Machine-learning estimates, not calculations

1. cubic yttria, beryllium–silicon complex (Be_Y–Si_Y): surrogate HSE06 binding energy (positive if they attract) (Be_Y(-1) + Si_Y(-1) → Be_Y–Si_Y(-2)) 0.54 eV
2. wurtzite ZnO (P63mc), Cd on Zn's site next to Cu on Zn's site: surrogate HSE06 (remark: shallow levels aren't counted) transition level above valence band (+1/0) 0.37 eV
3. zircon-type hafnium silicate, manganese–phosphorus complex (Mn_Si–P_O): ML-predicted HSE06 (remark: shallow levels aren't counted) transition level above valence band (+1/0) 2.99 eV
4. wurtzite gallium nitride, sulfur–titanium complex (S_N–Ti_Ga): surrogate HSE06 (remark: shallow levels aren't counted) transition level above valence band (+2/+1) 2.01 eV
5. α-aluminum oxide, carbon–iodine complex (C_Al–I_O): estimated HSE06 binding energy (positive if they attract) (between neutral defects) 5.06 eV
6. zinc-blende InP (F-43m), vacancy of In next to interstitial F: surrogate HSE06 binding energy (positive if they attract) (v_In(0) + F_i(+1) → v_In–F_i(+1)) 1.45 eV
7. o-hafnia (Pca2_1, orthorhombic), magnesium–fluorine complex (Mg_Hf–F_i): surrogate HSE06 binding energy (positive if they attract) (Mg_Hf(-1) + F_i(0) → Mg_Hf–F_i(-1)) 1.43 eV
8. A-lanthana, hafnium–hafnium complex (Hf_La–Hf_La): ML-estimated HSE06 binding energy (positive if they attract) (Hf_La(-1) + Hf_La(0) → Hf_La–Hf_La(-1)) 0.45 eV